Surrogate-model predictions for materials that may not exist.

Y3Bi on amorphous SiO2 | ML-DFT (r2SCAN) (remark: a learned potential made the glass; this method failed a lab check) | effective metal work function 3.30 eV
film of Mo (110) on Hf₅Te₄ (110) | ML-r2SCAN+rVV10 (remark: this method failed a lab check) | interfacial work of separation 2.40 J/m^2
(110) PdBaP surface (space group P2₁3) | ML-DFT (r2SCAN) | WF 1.94 eV
amorphous Ti65Ta27Al8 oxide | ML-r2SCAN+rVV10 (remark: a learned potential made the glass) | energy of formation -3.20 eV per atom
NbCrN/InP (001) metal-semiconductor junction | ML-DFT (r2SCAN) | energy per unit interface area 0.29 J/m^2
Sr2CaSi2O7 (space group P-421m) | ML-DFT (r2SCAN) | ΔEf -3.28 eV per atom
In₀.₃₁₂₅Al₀.₆₈₇₅N/Mg₀.₁₂₅Cd₀.₁₂₅Zn₀.₇₅O interface, pseudomorphic on Al₀.₅Ga₀.₅N(0001) | ML-HSE06 with spin–orbit coupling (remark: this method failed a lab check) | valence band offset ΔEv (positive if lower in the second layer) -0.07 eV
VSi₈Au₃ (space group P4mm), Si and Au on each other's sites, charge: 0 | ML-DFT (r2SCAN) | site-exchange energy for two neighboring atoms 0.69 eV